# Output of a DFT surrogate for possibly hypothetical materials

When P4/nmm WO3(001) on P-3m1 AgScSe2(10-12) is calculated with ML-r²SCAN+rVV10 (remark: this method failed a lab check), the work of separation is 0.68 J/m².

We ran ML-r²SCAN+rVV10 on cubic CaS(100) covered by cubic ZnS(110) (remark: this method failed a lab check) and found that its work of separation is 0.41 J/m².

When P-6m2 NbN(10-10) on Pbam PbZrO3(100) is calculated with ML-r²SCAN+rVV10 (remark: this method failed a lab check), the work of separation is 0.70 J/m².

We ran ML-r²SCAN+rVV10 on trigonal Ag2F(01-11) covered by hexagonal Os(10-10) (remark: this method failed a lab check) and found that its work of separation is 2.38 J/m².